{"compound": "Na₂BaCdSb₂", "space_group": "Pmc2₁", "method": "ML-r²SCAN+SOC", "linear spin-splitting coefficient of the conduction band [eV Å]": 0.3703}
{"compound": "LaCo", "space_group": "F4̄3m", "method": "ML-r²SCAN+rVV10", "volumetric mass density [g cm⁻³]": 7.06}
{"compound": "Ga₂Sn₄Rh₄W₅", "space_group": "P4/n", "method": "ML-r²SCAN", "density of states at the Fermi energy including spin-orbit interaction [per eV per atom]": 0.416}
{"compound": "K₅AgBr₆", "space_group": "C2/m", "method": "ML-r²SCAN+SOC", "spin-orbit-induced spin splitting in the valence band [meV]": 0.00}
{"compound": "Mg₅Ni₅Ga₂", "space_group": "C2/m", "method": "ML-r²SCAN", "product of resistivity and electron mean free path along the most favourable axis [×10⁻¹⁶ Ω m²]": 10.1}
{"compound": "W₂Mo₆Cr", "space_group": "P3̄m1", "method": "ML-r²SCAN", "remark": "probably metallic, and in good metals electrons carry most of the heat", "minimum lattice thermal conductivity [W m⁻¹ K⁻¹]": 1.14}
{"compound": "Hf₂AgCo", "space_group": "P4/mmm", "method": "ML-r²SCAN", "P(E_F) [%]": 27}
{"compound": "(105) Ba₃NiON₂ surface", "space_group": "P4/mmm", "system": "from the bulk band edges", "method": "ML-HSE06", "CBM depth below vacuum [eV]": 1.30}